compound & space group & method & result \\
\hline
Co2Si(P2O7)2 & C2/c & ML-r2SCAN+U & distance to the next valence band of its spin 0.006 eV \\
CaAlSn & P-6m2 & ML-r²SCAN & reflectance (450 nm) 52.5 % \\